Estimates for ideal, clean interfaces

Compound, Theory, Remark, W_sep [J/m2]
NaO (101̄0) covered by LaMg₃ (110), estimated r2SCAN+rVV10, this method failed a lab check: work of separation, 2.2
Gd₃BiO₃ (100) covered by YPd₃ (100), estimated r2SCAN+rVV10, this method failed a lab check: work of separation, 2.26
cubic CdS (110) covered by Sc₅Ge₃ (101̄0), estimated r2SCAN+rVV10, this method failed a lab check: work of separation, 2.22
NaCl (001) (rock salt type)/Ce (001) interface, estimated r2SCAN+rVV10, this method failed a lab check: a work of adhesion's change between two substrates, 0.38
R-3m RbDyS2(10-14) on Cc Cu2SiS3(010), estimated r2SCAN+rVV10, -, 0.62
Ti₅Se₄ (110) covered by NiSi (001), estimated r2SCAN+rVV10, -, 1.31
Bi₂GeTe₄ (0001) covered by FeNi₃ (111), estimated r2SCAN+rVV10, this method failed a lab check: work of separation, 1.47
Cu₂ZnGeSe₄ (101) covered by Hf₂Si (101), estimated r2SCAN+rVV10, this method failed a lab check: work of separation, 2.72
TaS₃ (101̄) covered by Ti₂N (110), estimated r2SCAN+rVV10, -, 3.66
Fm-3m Al(111) on P-31m Ta2N(0001), estimated r2SCAN+rVV10, -, 4.31
BeO (112̄0) (wurtzite type)/Ce (001) interface, estimated r2SCAN+rVV10, this method failed a lab check: a work of adhesion's change between two substrates, 1.27
Mo₂C (101) covered by LaSe (100), estimated r2SCAN+rVV10, -, 2.11
TiS₃ (101) covered by Cu (100), estimated r2SCAN+rVV10, this method failed a lab check: work of separation, 1.75
P21/c MoO2(010) on Pnma NdRhO3(011), estimated r2SCAN+rVV10, this method failed a lab check: work of separation, 2.04
Na₂S (110) covered by Cu₂SiSe₃ (010), estimated r2SCAN+rVV10, -, 0.78
MgPSe₃ (0001) covered by Pd₅B₂ (100), estimated r2SCAN+rVV10, this method failed a lab check: work of separation, 1.04
cubic GaN (110) covered by RbIO₃ (112̄0), estimated r2SCAN+rVV10, -, 1.03
Pnma NiSi(001) on Fm-3m Rb2O(100), estimated r2SCAN+rVV10, this method failed a lab check: work of separation, 0.66
Bi₁₂GeO₂₀ (110) covered by cubic CdS (110), estimated r2SCAN+rVV10, -, 0.51
P63/mmc CuS(0001) on P213 CoSi(100), estimated r2SCAN+rVV10, -, 2.03
N-ended TaN (0001) (tungsten carbide structure)/Y (0001) interface, estimated r2SCAN+rVV10, "this method has passed no lab check, and failed one on pairs that react", 6.45
BaHCl (001) covered by Nb₂GaC (0001), estimated r2SCAN+rVV10, this method failed a lab check: work of separation, 0.91
Fm-3m Pd(110) on Pnma Ca3SiO(100), estimated r2SCAN+rVV10, this method failed a lab check: work of separation, 2.9
P6/mmm SrAg5(0001) on P-62m Pd2Si(0001), estimated r2SCAN+rVV10, -, 2.38